Learned estimates of DFT results for materials that may not exist (not calculations)

Q: What does ML-r2SCAN give for trigonal Pd6Te (P-31c)?
A: The ε2^inter(1 eV) is 44.4.

Task: estimate the ML-r2SCAN result for hexagonal AgCuRuMg3Ba3 (P-6).
Answer: ε2^inter(1 eV) 33.8

Task: estimate the ML-r2SCAN result for NiRh3Ga4 (P4/mmm).
Answer: ε2^inter(1 eV) 24.2

Task: estimate the ML-r2SCAN result for trigonal Rh8In35Sc7LaCa2 (P3m1).
Answer: ε2^inter(1 eV) 40.9